Predictions of a model fitted to DFT:

formula & symmetry & system & method & remark & result \\
\hline
Sn$_{13}$Te$_6$Se$_{13}$S$_6$ & I2$_1$2$_1$2$_1$ & - & ML-HSE & - & predicted band gap E$_g$ 0.70 eV \\
NiC4O4·4H2O & C2/c & - & ML-r2SCAN+U+rVV10 & - & predicted band gap E$_g$ 2.93 eV \\
Ti$_3$Mn$_2$Au & P4/mmm & - & ML-r²SCAN & - & B$_0$ 110 GPa \\
Ca$_3$TeS$_5$ & P$\bar{1}$ & - & ML-r²SCAN & - & heat of formation -1.57 eV/atom \\
CrWNbO$_6$ & P4$_2$nm & - & ML-r2SCAN+U and HSE06 & - & ε(0) 30.5 \\
TiSiSn6W2 & P21/m & - & ML-GGA-PBEsol & - & electron-phonon resistivity at 300 K 71 μΩ-cm \\
CrTa(P$_2$O$_7$)$_2$ & P1 & - & ML-r2SCAN+U & - & effective hole mass 15.7 m₀ \\
P4/nmm TaMoN(001) on R3c Ag3AsS3(11-20) & - & - & ML-r2SCAN+rVV10 with HSE06 band edges & this method failed a lab check & n-type SBH 0.65 eV \\
InAs0.9375Sb0.0625/GaAs0.25Sb0.75 on InP(001) & - & - & ML-HSE06 + SOC & this method failed a lab check & conduction band step from the first layer to the second layer 0.80 eV \\
C$_{14}$H$_{14}$CoN$_2$O$_8$ & P$\bar{1}$ & - & ML-r2SCAN+rVV10 & - & effective mass of electrons 5.7 m₀ \\
Cmc2$_1$ Ge$_2$ON$_2$(100)/R$\bar{3}$m HgIn(01$\bar{1}$2) & - & - & ML-r2SCAN+rVV10 & this method failed a lab check & work of separation 2.11 J m⁻² \\
Li$_6$CrF$_8$ & I4/mmm & Li–Cr antisite pair, charge: 0 & ML-r²SCAN & - & energy required to interchange two atoms on nearby lattice sites 0.90 eV \\
Fd$\bar{3}$m Si(100)/Pnma LaRhO$_3$(100), coincidence cell 2 & - & - & ML-r2SCAN+rVV10 & this method failed a lab check & work of separation 2.98 J m⁻² \\
(0001)-oriented SrCa$_2$MgTe$_4$ surface & R$\bar{3}$m & from the bulk band edges & ML-r²SCAN & - & ionization energy 4.98 eV \\
amorphous Hf97Zr3 oxide & - & - & ML-r²SCAN & a learned potential made the glass & static relative permittivity 19.5 \\
In$_3$SbTeO$_2$ & Pm & - & ML-r2SCAN+rVV10 & - & heat of formation -0.93 eV/atom \\
La$_3$AgO$_5$ & C2/m & - & ML-r²SCAN & - & heat of formation -3.07 eV/atom \\
(001)-oriented CuRhP surface & P4/nmm & - & ML-RPBE & - & RPBE adsorption energy of C 3.23 eV \\
TiSnO3 & P21/m & Al on Sn's site & ML-r2SCAN+rVV10 with HSE06 band edges & further charges may be stable & acceptor ionization energy (0/-) 2.79 eV \\
Ca$_3$Sc$_3$NbC$_8$ & R$\bar{3}$m & - & ML-r²SCAN & - & heat of formation -0.33 eV/atom \\
RbBi$_2$VO$_6$ & Cc & - & ML-r2SCAN+rVV10 & - & effective mass of electrons 2.24 m₀ \\
Mg3Zn & Pm-3n & - & ML-r²SCAN & - & electron-phonon resistivity at 300 K 11.3 μΩ-cm \\
Zr in Mo at 800 K & - & - & ML-r²SCAN & - & intergranular segregation free energy -0.59 eV \\
Cs$_2$PbO$_2$ & P$\bar{1}$ & Tl$_{Pb}$ defect & an ML model of the study of a defect (r2SCAN+rVV10, against HSE06's band edges, with one trapped carrier's self-interaction removed) & further charges may be stable & defect formation energy for a midgap Fermi level, minimized over the allowed atomic chemical potentials 0.32 eV \\